ML estimates for possibly hypothetical materials (not simulated directly):

CdAl4Sb4Se [R3m] | ML-r2SCAN | average LTC at 300 K excluding isotope scattering, from r2SCAN Boltzmann transport calculations: 12.8 W/m·K
W3Te3Se2S [Pnnm], at 300 K | ML-r²SCAN+rVV10 | lattice contribution to thermal conductivity in the isotopically pure limit: 24.5 W/m·K
Mg2ZnS3 [P63/mcm], at 300 K | ML-r2SCAN | lattice contribution to thermal conductivity in the isotopically pure limit: 5.0 W/m·K
CaMnTe2 [P-4m2], at 300 K | ML-r²SCAN+rVV10 | lattice contribution to thermal conductivity in the isotopically pure limit: 2.69 W/m·K
Ag8SnSe3S3 [Cm], temperature: 300 | ML-r2SCAN | average LTC at 300 K excluding isotope scattering, from r2SCAN Boltzmann transport calculations: 0.259 W/m·K
CoScO3 [R-3m] | ML-r2SCAN | average LTC at 300 K excluding isotope scattering, from r2SCAN Boltzmann transport calculations: 21.8 W/m·K
Li3YSc2Se6 [C2/m] | ML-r2SCAN | average LTC at 300 K excluding isotope scattering, from r2SCAN Boltzmann transport calculations: 2.17 W/m·K
Dy2Ge6Se9 [P-31m], temperature: 300 | ML-r2SCAN | average LTC at 300 K excluding isotope scattering, from r2SCAN Boltzmann transport calculations: 1.03 W/m·K
Sc3GaO6 [P1], temperature: 300 | ML-r2SCAN | average LTC at 300 K excluding isotope scattering, from r2SCAN Boltzmann transport calculations: 8.5 W/m·K
Ta4Zn2CdSb2S18 [C2/m], at 300 K | ML-r²SCAN+rVV10 | lattice contribution to thermal conductivity in the isotopically pure limit: 3.5 W/m·K
Ca2MnP2 [P43212], temperature: 300 | ML-r²SCAN+rVV10 | average LTC at 300 K excluding isotope scattering, from r2SCAN Boltzmann transport calculations: 4.8 W/m·K
BeGa2SiO6 [P42/nmc], temperature: 300 | ML-r2SCAN | average LTC at 300 K excluding isotope scattering, from r2SCAN Boltzmann transport calculations: 17.7 W/m·K
Mg2GeSe2S2 [P-1], at 300 K | ML-r²SCAN+rVV10 | lattice contribution to thermal conductivity in the isotopically pure limit: 3.22 W/m·K
ordered Tm2Te1.5Se1.5 [P-1], at 300 K | ML-r²SCAN+rVV10 | lattice contribution to thermal conductivity in the isotopically pure limit: 2.67 W/m·K
CdMnAl4S8 [P-4], at 300 K | ML-r²SCAN+rVV10 | lattice contribution to thermal conductivity in the isotopically pure limit: 7.0 W/m·K
KSrBiTeO6 [Pc], at 300 K | ML-r2SCAN | lattice contribution to thermal conductivity in the isotopically pure limit: 1.67 W/m·K
RbV3O8 [P21/m], at 300 K | ML-r2SCAN | lattice contribution to thermal conductivity in the isotopically pure limit: 1.72 W/m·K
NiSnF6 [R-3], at 300 K | ML-r²SCAN+U | lattice contribution to thermal conductivity in the isotopically pure limit: 7.7 W/m·K
Li2CdGeS4 [I-42d], temperature: 300 | ML-r2SCAN | average LTC at 300 K excluding isotope scattering, from r2SCAN Boltzmann transport calculations: 5.9 W/m·K
Rb3AsSe3 [P213], at 300 K | ML-r2SCAN | lattice contribution to thermal conductivity in the isotopically pure limit: 0.273 W/m·K
NaMnCl3 [Pnma], at 300 K | ML-r²SCAN+U+rVV10 | lattice contribution to thermal conductivity in the isotopically pure limit: 1.16 W/m·K
Cd5In3Bi2As5S5 [R-3m] | ML-r²SCAN+rVV10 | average LTC at 300 K excluding isotope scattering, from r2SCAN Boltzmann transport calculations: 2.61 W/m·K
Ta2O5 [Pmna], at 300 K | ML-r²SCAN+rVV10 | lattice contribution to thermal conductivity in the isotopically pure limit: 9.7 W/m·K
SrBe3(CO3)4 [R32], at 300 K | ML-r²SCAN+U | lattice contribution to thermal conductivity in the isotopically pure limit: 2.38 W/m·K
NbAlP3S9 [P-42m] | ML-r²SCAN+rVV10 | average LTC at 300 K excluding isotope scattering, from r2SCAN Boltzmann transport calculations: 2.35 W/m·K
Sr4SiP4 [P42/nmc], at 300 K | ML-r2SCAN | lattice contribution to thermal conductivity in the isotopically pure limit: 3.7 W/m·K
Nb3N5 [Cmcm], at 300 K | ML-r2SCAN | lattice contribution to thermal conductivity in the isotopically pure limit: 13.1 W/m·K
Ba2NiO3 [C2/c], at 300 K | ML-r2SCAN | lattice contribution to thermal conductivity in the isotopically pure limit: 1.99 W/m·K
Cr3B2SbAsO12 [Pbcn], at 300 K | ML-r²SCAN+U | lattice contribution to thermal conductivity in the isotopically pure limit: 11.3 W/m·K
Bi2CdS4 [Fd-3m], at 300 K | ML-r²SCAN+rVV10 | lattice contribution to thermal conductivity in the isotopically pure limit: 2.45 W/m·K
K2Na5La10Zn20Ag3O40 [P-1] | ML-r2SCAN | average LTC at 300 K excluding isotope scattering, from r2SCAN Boltzmann transport calculations: 1.56 W/m·K
NiSnO3 [P-1], at 300 K | ML-r2SCAN | lattice contribution to thermal conductivity in the isotopically pure limit: 11.4 W/m·K